# ML estimates for known or invented materials

formula, space group, system, theory, ionization potential [eV]
Rb2AgNbTe4, Fddd, (010) surface, ML-r2SCAN+rVV10, 4.64
CaPa2Te2Se12, P-1, (001) surface, ML-r2SCAN+rVV10, 5.61
AsKTe2, I41md, (100) facet, ML-r²SCAN, 4.88
KZnI3, Cmc21, (010) surface, ML-r2SCAN+rVV10, 6.32
PbS, P213, (110) facet, ML-r2SCAN+rVV10, 4.98
S3Sr2Zn, Pnma, (011) facet, ML-r²SCAN, 4.56
BiS2Tl, R-3m, (10-11) facet, ML-r2SCAN+U+rVV10, 4.67
Sc2Be3H8C13, P1, (101) facet, ML-r²SCAN, 4.46